Estimates, from a fitted model

# ML-estimated volume per atom [Å³]; ML-estimated Debye temperature Θ_D [K]; ML-estimated thermal conductivity κ [W m⁻¹ K⁻¹]; ML-estimated bulk modulus [GPa]; ML-estimated formation enthalpy per atom [eV/atom]
MnV2Cr2HS9 = 17.84 338 1.8 57 -0.9
LiMnBr3 = 25.1 169 0.9 20 -1.4
LuMn2S5 = 19.43 298 1.8 61 -1.3
Y5Tl12Mg5Si6Fe4 = 21.0 225 5.3 71 -0.24
PrCuP2 (Pnma) = 18.51 338 14 100 -1.0
Pr2Ge2O7 = 13.55 423 2.2 130 -2.9
KAs2HF12 = 13.55 189 1.6 9 -2.4
Gd2Ti3Hg4 = 21.3 202 11 78 -0.36